Surrogate-model predictions:

When KBiSe2 (potassium bismuth selenide) (space group R-3m, rhombohedral) is calculated with ML-r2SCAN+rVV10, the electron mass (in the ab plane) is 0.15 m_e.
We ran ML-r2SCAN+U on YScMoO6 (yttrium scandium molybdenum oxide) (space group P-31c, trigonal) and found that its electron mass (in the ab plane) is 3 m_e.